Estimates, from a fitted model

# ML-estimated Debye temperature [K]; ML-estimated melting point [K]
Au0.91Pt0.09Pd5 | 257 1604
Ba2Cu6As5 | 245 1222
CoErGa5 | 365 1281
MgLuO4 [F-43m, no. 216] | 455 1756
Si2Ni7O11 | 605 1977
Sc0.96In0.04HF | 532 1349
Ti4Pd2O | 312 1746
Hf0.61Zr0.39 | 237 2100
Nb5AlPb2 | 284 1785
DyGaAg2 | 208 1304
Al2BaSe4 | 226 1494
CeV0.9Cr0.1B4 | 681 2365
Ce2Zn3Si7Ag9 | 282 1232
CaP3Rh | 412 1449
Pt0.2Pd0.8SnTe | 225 1154
SrAgSb3 | 187 1010